Machine-learning estimates, not calculations

Calculations on a complex of an arsenic substitutional on indium and a carbon substitutional on oxygen (As_In–C_O) in bixbyite diindium trioxide [Ia-3] with surrogate HSE06 yield an E_b (> 0 is attractive) for Fermi energy at the conduction band edge of 2.6 eV.
Calculations on a complex of an iron substitutional on hafnium and a scandium substitutional on hafnium (Fe_Hf–Sc_Hf) in monoclinic hafnium(IV) oxide with ML-HSE06 (remark: shallow levels aren't counted) yield a (0/-1) thermodynamic transition level above the valence band edge of 0.98 eV.
Calculations on a complex of a potassium substitutional on aluminum and a tungsten substitutional on aluminum (K_Al–W_Al) in corundum (aluminum(III) oxide) with ML-HSE06 (remark: shallow levels aren't counted) yield a (-1/-2) thermodynamic transition level above the valence band edge of 6.09 eV.
With surrogate HSE06, we obtain for beryllium hopping between interstitial positions in zinc-blende ZnTe (+2 charge state) a migration barrier of 0.55 eV.
With surrogate HSE06, we obtain for interstitial Cl next to interstitial Ni in 2H-WS2 [P63/mmc] (remark: shallow levels aren't counted) a (+2/+1) thermodynamic transition level below the conduction band edge of 1.42 eV.
Calculations on a complex of a sodium substitutional on gallium and a native oxygen interstitial (Na_Ga–O_i) in beta-gallium sesquioxide with ML-predicted HSE06 yield an E_b (> 0 is attractive) for Na_Ga⁻² + O_i⁰ ⇌ (Na_Ga-O_i)⁻² of 0.56 eV.
With estimated HSE06, we obtain for Cl on As's site next to interstitial Fe in zinc-blende AlAs [F-43m] an E_b (> 0 is attractive) for Fermi energy at the valence band edge of -0.86 eV.
Calculations on a complex of a missing oxygen atom and a native zirconium interstitial (v_O–Zr_i) in monoclinic HfZrO4 (hafnium zirconate) [Pc] (an ordered alloy) with estimated HSE06 yield an E_b (> 0 is attractive) for v_O⁰ + Zr_i⁺¹ ⇌ (v_O-Zr_i)⁺¹ of 1.47 eV.
Calculations on vacancy-mediated phosphorus diffusion on the oxygen sublattice in α-quartz silicon(IV) oxide (-1 charge state) with estimated HSE06 yield a migration barrier of 5.03 eV.
With ML-estimated HSE06, we obtain for a complex of a manganese substitutional on zinc and an iron interstitial defect (Mn_Zn–Fe_i) in monoclinic InGaZnO4 (indium gallium zinc oxide) [P2/m] (an ordered alloy) an E_b (> 0 is attractive) for neutral pair from neutral constituents of 0.37 eV.
With ML-HSE06, we obtain for a complex of a sodium substitutional on zirconium and an yttrium substitutional on silicon (Na_Zr–Y_Si) in tetragonal ZrSiO4 (zirconium(IV) silicate) [I41/amd] (remark: shallow levels aren't counted) a (-2/-3) thermodynamic transition level below the conduction band edge of 4.13 eV.
With estimated HSE06, we obtain for a complex of a chlorine substitutional on arsenic and a fluorine substitutional on arsenic (Cl_As–F_As) in zinc-blende gallium monoarsenide (remark: shallow levels aren't counted) a (+4/+2) thermodynamic transition level above the valence band edge of 0.04 eV.